Estimated by a model fitted to DFT

Compound  Space group  Case  Method  Remark  Result
HfO2  Pca21, no. 29  P(Hf)-N(O) complex  ML-hybrid DFT (HSE06)  shallow levels aren't counted  transition level above valence band (+6/+4) 0.94 eV
wurtzite GaN  P63mc  Hf on Ga's site next to a vacancy of Ga  estimated hybrid DFT (HSE06)  shallow levels aren't counted  transition level above valence band (0/-1) 1.38 eV
InGaZnO4  P2/m, no. 10  Mg(Zn)-Ag(Ga) complex, alloy with ordered site occupancy  ML-estimated hybrid DFT (HSE06)  shallow levels aren't counted  transition level above valence band (+1/0) 0.45 eV
monoclinic ZrO2  -  H(i)-Ba(Zr) complex  ML-estimated hybrid DFT (HSE06)  shallow levels aren't counted  transition level above valence band (-1/-3) 4.29 eV
4H-SiC  P63mc, no. 186  P(Si)-Au(Si) complex  ML-estimated hybrid DFT (HSE06)  shallow levels aren't counted  transition level above valence band (-1/-2) 2.5 eV
alpha-quartz SiO2  P3221, no. 154  Ga(Si)-Ca(Si) complex  estimated hybrid DFT (HSE06)  shallow levels aren't counted  transition level above valence band (-2/-3) 4.76 eV
θ-Al2O3  C2/m  Zn on Al's site next to interstitial Mn  ML-predicted hybrid DFT (HSE06)  shallow levels aren't counted  transition level above valence band (0/-1) 4.96 eV
Ge  -  Li(i)-Mo(Ge) complex  estimated hybrid DFT (HSE06)  shallow levels aren't counted  transition level above valence band (+2/+1) 0.08 eV